{"formula": "Rb₂Po(110) surface", "sg": "Fm3̄m", "xc": "ML-r²SCAN+rVV10", "ionization potential (IP) [eV]": 3.61}
{"formula": "V/4H-SiC(0001̄) stack", "xc": "ML-DFT (r2SCAN)", "interfacial energy per unit area (γ_int) [J/m²]": 0.77}
{"formula": "Na₄CaCr₃O₁₂", "sg": "I4̄2d", "xc": "ML-DFT (r2SCAN)", "E_f [eV atom⁻¹]": -2.19}
{"formula": "Sc2Mn12Si7", "sg": "P-6", "case": "(22-41) surface", "xc": "ML-DFT (r2SCAN)", "E_vac − EF [eV]": 4.09}